formula & space group & case & theory & remark & result \\
\hline
Tb5YTlZn8Co2 & P-3m1 & - & ML-r²SCAN & - & formation energy -0.33 eV per atom \\
CaGeO3 & P21/c & interstitial Ca & ML-HSE06 & further charges may be stable & donor level (+/0) above E$_{v}$ 4.54 eV \\
In0.4375Ga0.5625As/In0.4375Ga0.5625As0.375Sb0.625 on InP(001) & - & - & ML-HSE06+SOC & this method failed a lab check & valence-band edge of In$_{0.4375}$Ga$_{0.5625}$As above that of In$_{0.4375}$Ga$_{0.5625}$As$_{0.375}$Sb$_{0.625}$ -0.66 eV \\
monoclinic CuCaRbCl$_{4}$ & P2$_{1}$/m & - & ML-r²SCAN+rVV10 & - & effective mass of a hole (m*$_{h}$) 5.4 m0 \\
tetragonal Co$_{6}$GeSi(101) slab & P4/mmm & - & ML-BEEF-vdW, on RPBE's structures & - & E$_{ads}$ of CO (BEEF-vdW) -1.69 eV \\
monoclinic InCo$_{4}$O$_{8}$ & Cm & migration of the oxygen vacancy, ion charge: -2, path: the easiest & ML-r²SCAN+U on a learned potential's paths & - & migration barrier E$_{m}$ 1.63 eV \\
In$_{0.6875}$Ga$_{0.3125}$As$_{0.25}$P$_{0.75}$/Al$_{0.8125}$Ga$_{0.1875}$As$_{0.5625}$P$_{0.4375}$ heterostructure, pseudomorphic on GaAs(001) & - & - & ML-HSE06+SOC & this method failed a lab check & valence-band edge of In$_{0.6875}$Ga$_{0.3125}$As$_{0.25}$P$_{0.75}$ above that of Al$_{0.8125}$Ga$_{0.1875}$As$_{0.5625}$P$_{0.4375}$ 0.38 eV \\
In$_{x}$Al$_{1-x}$P (x = 0.75)/AlAs$_{1-x}$Sb$_{x}$ (x = 0.8125) heterostructure, pseudomorphic on GaSb(001) & - & - & ML-HSE06+SOC & this method failed a lab check & valence-band edge of In$_{0.75}$Al$_{0.25}$P above that of AlAs$_{0.1875}$Sb$_{0.8125}$ -0.40 eV \\
amorphous As19Ge14Sb9Se58 & - & - & ML-r²SCAN+D3 & a learned potential made the glass & formation energy E$_{f}$ -0.12 eV per atom \\
a-Ta$_{2}$O$_{5}$-Bi$_{2}$O$_{3}$-ZrO$_{2}$-La$_{2}$O$_{3}$ (14.8 mol% ZrO$_{2}$, 12 mol% Bi$_{2}$O$_{3}$ and 5.6 mol% La$_{2}$O$_{3}$, balance Ta$_{2}$O$_{5}$) & - & - & ML-r²SCAN & a learned potential made the glass & static dielectric constant 21.0 \\
monoclinic NbMnLaPbO$_{6}$ & Pc & - & ML-r²SCAN+U and HSE06 & - & static dielectric constant 54.2 \\
SiS$_{2}$(010) (Ibam)/Ge(110) (Fd-3m) & - & - & ML-r²SCAN+rVV10 & this method failed a lab check & work of separation 0.17 J/m² \\
tetragonal Cd$_{2}$GeSiP$_{4}$ & I-4 & nickel substituting for germanium (Ni$_{\mathrm{Ge}}$) & an ML model of the study of a defect (r²SCAN, against HSE06's band edges) & further charges may be stable & mid-gap defect formation energy in the most favourable chemical-potential limit 1.78 eV \\
1L WSSe (Se side down)/Co(10-10) interface & - & - & ML-r²SCAN+rVV10 & - & work of adhesion W$_{adh}$ for rigid separation 0.93 J/m² \\
LaFeNiAs2 & P-3m1 & - & ML-r²SCAN & - & Drude plasma energy ħΩ_p 2.04 eV \\
monoclinic BaTeF$_{6}$ & C2/m & - & ML-r²SCAN & - & effective mass of a hole (m*$_{h}$) 2.05 m0 \\